crystal; space group; system; functional; remark; result
Fd-3m LiGa (110) on top of P63/mmc Li3As (10-10); -; -; ML-r2SCAN+rVV10 with HSE06 band edges; this method failed a lab check; n-type SBH 0.14 eV
Fe2C2N3H3F5; C2/c; -; ML-r2SCAN+U and HSE06; -; high-frequency dielectric constant 2.93
triclinic ordered Cs0.5Li0.5PbCl3; No. 1; -; ML-r2SCAN+rVV10; -; mh* 0.63 m₀
Fm-3m TbN (100)/Fm-3m MgSe (100) interface; -; -; ML-r2SCAN+rVV10; this method failed a lab check; work of separation 0.70 J/m^2
GaSb0.4375As0.5625/Al0.625Ga0.375As0.625Sb0.375 interface on InP(001); -; -; ML-HSE06 + SOC; this method failed a lab check; band offset VBM(GaAs0.5625Sb0.4375) − VBM(Al0.625Ga0.375As0.625Sb0.375) 0.31 eV
Pm-3m BaNbO3 (110) on top of P63mc ZnO (10-10); -; -; ML-r2SCAN+rVV10 with HSE06 band edges; this method failed a lab check; n-type SBH -0.30 eV
CrP2 in contact with ZnTe (110); -; -; ML-r2SCAN; -; interface energy 1.42 J/m^2
orthorhombic Al2ZrCa2; No. 63; -; ML-r2SCAN; without LO-TO splitting; maximum zone-center phonon frequency (no LO-TO splitting) 303 cm^-1
tetragonal Sn (tin); No. 141; dilute Ru solute; ML-r2SCAN; -; heat of solution with respect to the pure elemental solute 0.96 eV
I41/amd ZrSiO4 (110)/I41/a BaWO4 (112) interface; -; -; ML-r2SCAN+rVV10; this method failed a lab check; work of separation 1.12 J/m^2
orthorhombic IrCoCe; No. 74; (100) slab; ML-r2SCAN; -; surface energy 1.58 J/m^2
BaPr2Lu2O7; Cmc21; -; ML-r2SCAN; -; r2SCAN high-frequency relative permittivity 4.19
orthorhombic CuV2O6 (copper metavanadate); No. 43; at a temperature of 300 K; ML-r2SCAN+U; -; lattice thermal conductivity κ_pure of isotopically pure material 1.52 W/(m·K)
P63mc AlN (11-20)/Pnma NiSi (001) interface; -; -; ML-r2SCAN+rVV10; this method failed a lab check; work of separation 2.49 J/m^2
triclinic LaY7Co9GeAu4; No. 2; -; ML-r2SCAN; -; shear modulus of elasticity 32.1 GPa
monoclinic Cs2KCoC6N6; No. 14; (001) slab; ML-r2SCAN; -; surface energy 0.20 J/m^2
bilayer GeSb2Se4; -; -; ML-r2SCAN+rVV10; this method failed a lab check; work of separation 0.322 J/m^2
Pr2MoAl2O9; P-1; -; ML-r2SCAN; -; E_form -3.16 eV per atom
Ni2In on 4H-SiC(000-1); -; -; ML-r2SCAN with HSE06 band edges; this method failed a lab check; n-type SBH 1.36 eV
orthorhombic Al3La2Si4; No. 64; -; ML-r2SCAN; -; plasma energy ħω_p 3.39 eV
monoclinic ordered Sn0.25Ge0.75S; No. 6; -; ML-r2SCAN+rVV10; without LO-TO splitting; maximum zone-center phonon frequency (no LO-TO splitting) 331 cm^-1
orthorhombic Rh12Cr10V3Ti2; No. 63; Ti and Cr on each other's sites, charge: 0; ML-r2SCAN; -; defect formation energy E_form of a closely spaced antisite pair -0.10 eV
Sr4Au6CuP6; Im-3m; -; ML-r2SCAN; -; E_form -0.69 eV per atom
orthorhombic CsTlBr4 (cesium tetrabromothallate(III)); No. 52; (100) slab, from the bulk band edges; ML-HSE06; -; ionization potential 7.39 eV